Surrogate-model predictions for materials that may not exist:

We ran ML-r2SCAN meta-GGA on tetragonal CuGaPd2 (P4_2/m, No. 84) and found that its T_vis of a 10 nm film is 27.2 %.
We ran ML-r2SCAN meta-GGA on hexagonal C2Sb (P-62m, No. 189) and found that its T_vis of a 10 nm film is 56.2 %.
When tetragonal InIr4Si3Y2 (P-4m2, No. 115) is calculated with ML-r2SCAN meta-GGA, the T_vis of a 10 nm film is 27.6 %.
We ran ML-r2SCAN meta-GGA on Mg2Zr7C3N6 (P-3m1) and found that its T_vis of a 10 nm film is 62.5 %.
We ran ML-r2SCAN meta-GGA on MgRhAu2 (R-3m) and found that its T_vis of a 10 nm film is 26.6 %.
We ran ML-r2SCAN meta-GGA on hexagonal AgGaSc (P6_3/mmc, No. 194) and found that its T_vis of a 10 nm film is 35.8 %.
We ran ML-r2SCAN meta-GGA on tetragonal AgSc8 (I4/mmm, No. 139) and found that its T_vis of a 10 nm film is 36.8 %.
When tetragonal Co7Mn9Mo3Rh9Ti12 (I4/mmm, No. 139) is calculated with ML-r2SCAN meta-GGA, the T_vis of a 10 nm film is 15.1 %.
We ran ML-r2SCAN meta-GGA on triclinic LuOsPd (P-1, No. 2) and found that its T_vis of a 10 nm film is 18.6 %.
When cubic FePt4Ta (F-43m, No. 216) is calculated with ML-r2SCAN meta-GGA, the T_vis of a 10 nm film is 15.2 %.
When Sc3AgSnRh (Cmmm) is calculated with ML-r2SCAN meta-GGA, the T_vis of a 10 nm film is 36.0 %.
We ran ML-r2SCAN meta-GGA on ZrSnSe2 (R-3m) and found that its T_vis of a 10 nm film is 43.3 %.
When Zr5Sn2In4 (Pbam) is calculated with ML-r2SCAN meta-GGA, the T_vis of a 10 nm film is 22.6 %.
We ran ML-r2SCAN meta-GGA on trigonal AgPt3Zn8 (P3m1, No. 156) and found that its T_vis of a 10 nm film is 29.4 %.
When BaPtIn3 (Cmcm) is calculated with ML-r2SCAN meta-GGA, the T_vis of a 10 nm film is 32.9 %.
When trigonal Ba2ClGe5Sr3Zn4 (P-3m1, No. 164) is calculated with ML-r2SCAN meta-GGA, the T_vis of a 10 nm film is 31.9 %.
When hexagonal AuGeMg (P-6m2, No. 187) is calculated with ML-r2SCAN meta-GGA, the T_vis of a 10 nm film is 23.0 %.
When monoclinic Al2GeSi3W3 (C2, No. 5) is calculated with ML-r2SCAN meta-GGA, the T_vis of a 10 nm film is 22.7 %.
We ran ML-r²SCAN+rVV10 on tetragonal Ca2In13Sb (P4/nmm, No. 129) and found that its T_vis of a 10 nm film is 15.4 %.
We ran ML-r2SCAN meta-GGA on hexagonal Al6AuSi2 (P-62m, No. 189) and found that its T_vis of a 10 nm film is 8.13 %.
When Ba2Pd17 (R-3m) is calculated with ML-r2SCAN meta-GGA, the T_vis of a 10 nm film is 26.0 %.
When tetragonal CuIn2Sn (P4/mnc, No. 128) is calculated with ML-r2SCAN meta-GGA, the T_vis of a 10 nm film is 13.4 %.
When tetragonal Ag4Ga2InMn (P4/mmm, No. 123) is calculated with ML-r2SCAN meta-GGA, the T_vis of a 10 nm film is 22.9 %.
When orthorhombic BaGe2Sr2 (Cmcm, No. 63) is calculated with ML-r2SCAN meta-GGA, the T_vis of a 10 nm film is 31.0 %.